{"formula": "CuBSe2 (101) (I-42d)/Cu3TaS4 (110) (P-43m)", "xc": "ML-r²SCAN+rVV10 with HSE06 band edges", "hole barrier from CuBSe2 into Cu3TaS4 [eV]": 0.82}
{"formula": "CdSe (10-10) (P63mc)/Th3P4 (100) (I-43d)", "xc": "ML-r²SCAN+rVV10 with HSE06 band edges", "hole barrier from CdSe into Th3P4 [eV]": -0.96}
{"formula": "PbBrF (001) (P4/nmm)/CdS (100) (F-43m), fit 2", "xc": "ML-r²SCAN+rVV10 with HSE06 band edges", "hole barrier from PbBrF into CdS [eV]": -1.35}
{"formula": "Ge (100) (Fd-3m)/ScAuSn (100) (F-43m)", "xc": "ML-r²SCAN+rVV10 with HSE06 band edges", "hole barrier from Ge into ScAuSn [eV]": -0.12}
{"formula": "GaSb (110) (F-43m)/BaTiO3 (210) (P4mm)", "xc": "ML-r²SCAN+rVV10 with HSE06 band edges", "hole barrier from GaSb into BaTiO3 [eV]": 3.08}
{"formula": "CoAsS (120) (Pca21)/BaTe3 (001) (P-421m)", "xc": "ML-r²SCAN+rVV10 with HSE06 band edges", "hole barrier from CoAsS into BaTe3 [eV]": 0.08}
{"formula": "SrS (100) (Fm-3m)/Ga2Te5 (121) (I4/m)", "xc": "ML-r²SCAN+rVV10 with HSE06 band edges", "hole barrier from SrS into Ga2Te5 [eV]": -0.75}
{"formula": "Fm-3m Li2Te(110) on P-4m2 InGaSb2(100) [zincblende (110)]", "xc": "ML-r²SCAN+rVV10 with HSE06 band edges", "hole barrier from Li2Te into InGaSb2 [eV]": -1.53}
{"formula": "AgBr (100) (Fm-3m)/MoSe2 (0001) (P63/mmc), fit 2", "xc": "ML-r²SCAN+rVV10 with HSE06 band edges", "hole barrier from AgBr into MoSe2 [eV]": -0.31}
{"formula": "NaTlO2 (10-14) (R-3m)/CuNbO3 (110) (C2/m)", "xc": "ML-r²SCAN+rVV10 with HSE06 band edges", "hole barrier from NaTlO2 into CuNbO3 [eV]": -1.30}
{"formula": "NaBr (110) (Fm-3m)/CdTe (110) (F-43m), fit 2", "xc": "ML-r²SCAN+rVV10 with HSE06 band edges", "hole barrier from NaBr into CdTe [eV]": -2.23}
{"formula": "YCuS2 (101) (Pnma)/BiGaO3 (100) (Pcca), fit 2", "xc": "ML-r²SCAN+rVV10 with HSE06 band edges", "hole barrier from YCuS2 into BiGaO3 [eV]": 1.59}
{"formula": "Pm-3m KMgF3(100) on Pna21 ZnSiN2(010)", "xc": "ML-r²SCAN+rVV10 with HSE06 band edges", "hole barrier from KMgF3 into ZnSiN2 [eV]": -3.81}
{"formula": "Rb2HgO2 (001) (I4/mmm)/InGaZnO4 (11-20) (R3m)", "xc": "ML-r²SCAN+rVV10 with HSE06 band edges", "hole barrier from Rb2HgO2 into InGaZnO4 [eV]": 0.12}
{"formula": "PbSe (110) (Fm-3m)/As2Te3 (001) (C2/m)", "xc": "ML-r²SCAN+rVV10 with HSE06 band edges", "hole barrier from PbSe into As2Te3 [eV]": 0.13}
{"formula": "P213 FeSi(110) on P-1 HfZrO4(001) [baddeleyite (001)]", "xc": "ML-r²SCAN+rVV10 with HSE06 band edges", "hole barrier from FeSi into HfZrO4 [eV]": 3.16}
{"formula": "BaO2H2 (10-1) (P21/c)/AgI (111)A (F-43m), fit 2", "xc": "ML-r²SCAN+rVV10 with HSE06 band edges", "hole barrier from BaO2H2 into AgI [eV]": -1.45}
{"formula": "TcP3 (100) (Pnma)/ZnS (10-10) (P63mc) [4H polytype], fit 3", "xc": "ML-r²SCAN+rVV10 with HSE06 band edges", "hole barrier from TcP3 into ZnS [eV]": 1.12}
{"formula": "Ge (110) (Fd-3m)/Ba3V2O8 (0001) (R-3m)", "xc": "ML-r²SCAN+rVV10 with HSE06 band edges", "hole barrier from Ge into Ba3V2O8 [eV]": 1.44}
{"formula": "Te2SO7 (010) (Pmn21)/Na2Te (110) (Fm-3m), fit 3", "xc": "ML-r²SCAN+rVV10 with HSE06 band edges", "hole barrier from Te2SO7 into Na2Te [eV]": -3.97}
{"formula": "Fm-3m PbF2(110) on Pm-3m Ca3BiN(100)", "xc": "ML-r²SCAN+rVV10 with HSE06 band edges", "hole barrier from PbF2 into Ca3BiN [eV]": -4.47}
{"formula": "As2Te3 (001) (C2/m)/Ca3BiN (110) (Pm-3m)", "xc": "ML-r²SCAN+rVV10 with HSE06 band edges", "hole barrier from As2Te3 into Ca3BiN [eV]": -0.78}
{"formula": "Fm-3m GeTe(100) on Fd-3m C(100)", "xc": "ML-r²SCAN+rVV10 with HSE06 band edges", "hole barrier from GeTe into C [eV]": 1.23}
{"formula": "CuAlSe2 (103) (I-42d)/ScIn3N4 (010) (Cm) [wurtzite (11-20)]", "xc": "ML-r²SCAN+rVV10 with HSE06 band edges", "hole barrier from CuAlSe2 into ScIn3N4 [eV]": 0.60}